ML estimates (not simulated directly)

ML-r²SCAN+U gives CaMo$_2$O$_9$P$_2$ in Pnma a mean electron effective mass of 2.68 electron masses.
ML-RPBE predicts that VIn$_6$Ni$_{12}$Te$_{12}$(010) surface in P2$_1$/m has an adsorption energy of CO by RPBE of -1.27 eV.